Estimated by a model fitted to DFT

{"compound": "WS2", "space_group": "P63/mmc", "system": "Ge interstitial, q = +1, bulk 2H", "method": "surrogate HSE06", "kinetic barrier to long-range diffusion [eV]": 1.09}
{"compound": "SiC", "system": "+1 state of Hf_Si + V_Si complex, 3C", "method": "estimated HSE06", "migration enthalpy [eV]": 6.54}
{"compound": "ZrO2", "system": "Au on interstitial sites, q = +1, monoclinic", "method": "ML-estimated r2SCAN", "long-range migration barrier [eV]": 2.29}
{"compound": "CoSi2", "system": "Co-site O with an adjacent Co vacancy, fluorite-type", "method": "estimated r2SCAN", "migration barrier [eV]": 3.67}
{"compound": "germanium", "system": "Ga_Ge–V_Ge pair carrying total charge +1", "method": "surrogate r2SCAN", "kinetic barrier to long-range diffusion [eV]": 1.11}
{"compound": "bixbyite Y2O3", "system": "mobile interstitial Ti, q = +3", "method": "surrogate r2SCAN", "rate-limiting migration barrier [eV]": 1.95}
{"compound": "La2O3", "system": "P_i in charge state +3, hexagonal", "method": "ML-predicted HSE06", "migration energy [eV]": 1.83}
{"compound": "GaAs", "space_group": "F-43m", "system": "barium migration by the interstitial mechanism, zinc-blende, charge +2", "method": "surrogate HSE06", "hopping barrier for long-range diffusion [eV]": 1.4}
{"compound": "garnet Y3Al5O12", "system": "mobile interstitial B with charge -1", "method": "surrogate HSE06", "activation energy for migration [eV]": 1.38}
{"compound": "ZnS", "space_group": "F-43m", "system": "interstitial Ag atoms with charge +2, zinc-blende", "method": "ML-estimated HSE06", "kinetic barrier to long-range diffusion [eV]": 0.55}
{"compound": "Co", "system": "Sb_Co + V_Co complex, hcp", "method": "ML-r2SCAN", "migration barrier [eV]": 0.91}
{"compound": "TiO2", "space_group": "P42/mnm", "system": "Zn migration by the vacancy mechanism, rutile, on Ti's site, paired with a vacancy of Ti, charge -4", "method": "ML-r2SCAN", "migration barrier [eV]": 1.76}
{"compound": "ZrN", "system": "vacancy-assisted Ag on N sites (with V_N), rock-salt", "method": "ML-r2SCAN", "kinetic barrier to long-range diffusion [eV]": 3.7}
{"compound": "MoS2", "space_group": "P63/mmc", "system": "interstitial W atoms in charge state +2, bulk 2H", "method": "ML-predicted r2SCAN", "hopping barrier for long-range diffusion [eV]": 1.47}
{"compound": "TiN", "space_group": "Fm-3m", "system": "Ru_N-V_N pair, rock-salt", "method": "ML-predicted r2SCAN", "migration barrier [eV]": 3.69}
{"compound": "MgO", "space_group": "Fm-3m", "system": "Ge_Mg with a neighbouring V_Mg in charge state 0, rock-salt", "method": "ML-predicted r2SCAN", "migration barrier [eV]": 2.65}